GeTi₂Zr (Cmcm), diffusion of interstitial Zr, path: the easiest; ML-r2SCAN on a learned potential's paths; migration energy ΔEm 0.7 eV
Ta2Sn (Ccce), Ta migration by the vacancy mechanism, path: the easiest; ML-r2SCAN on a learned potential's paths; migration energy ΔEm 1.9 eV
ClISr (Pnma), diffusion of interstitial Cl, ion charge: 1, path: the easiest; ML-HSE06 on a learned potential's paths; migration energy ΔEm 0.1 eV
P₂Rb₂Si (Ibam), diffusion of interstitial Rb, ion charge: 3, path: the easiest; ML-r2SCAN on a learned potential's paths; migration energy ΔEm 0.2 eV
NaH₂PO₄·2H₂O (P2₁2₁2₁), P vacancy diffusion, ion charge: 2, path: the easiest; ML-r2SCAN on a learned potential's paths; migration energy ΔEm 1.5 eV
GeSe₂ (Fm-3m), Se vacancy diffusion, ion charge: 2, path: the easiest; ML-r2SCAN on a learned potential's paths; migration energy ΔEm 0.6 eV
B₄Ti (Pnnm), B vacancy diffusion, path: the easiest; ML-r2SCAN on a learned potential's paths; migration energy ΔEm 0.9 eV
HoMgNi (P-62m), diffusion of interstitial Ni, path: the easiest; ML-r2SCAN on a learned potential's paths; migration energy ΔEm 0.5 eV
Mg₃Rh₄Ti (R-3m), Ti vacancy diffusion, path: the easiest; ML-r2SCAN on a learned potential's paths; migration energy ΔEm 2.2 eV
Ba₃N₈O₆P₆ (P-3), Ba vacancy diffusion, ion charge: 2, path: the easiest; ML-HSE06 on a learned potential's paths; migration energy ΔEm 2.0 eV
Ag₄O₁₇Ti₄W₂ (P2/c), diffusion of interstitial Ag, ion charge: 2, path: the easiest; ML-HSE06 on a learned potential's paths; migration energy ΔEm 0.5 eV
Ca₅O₆Ra (C2/m), Ca vacancy diffusion, ion charge: 2, path: the easiest; ML-r2SCAN on a learned potential's paths; migration energy ΔEm 1.4 eV
AlP₃ (P-4m2), P vacancy diffusion, path: the easiest; ML-r2SCAN on a learned potential's paths; migration energy ΔEm 0.8 eV
Bi₂CoO₄ (P4/ncc), O vacancy diffusion, ion charge: -2, path: the easiest; ML-r2SCAN on a learned potential's paths; migration energy ΔEm 0.5 eV
As₃RhZn₃ (P1), diffusion of interstitial Rh, path: the easiest; ML-r2SCAN on a learned potential's paths; migration energy ΔEm 0.9 eV
In₂₄Pd₃Sr₆Y₂ (P2₁), In vacancy diffusion, path: the easiest; ML-r2SCAN on a learned potential's paths; migration energy ΔEm 0.5 eV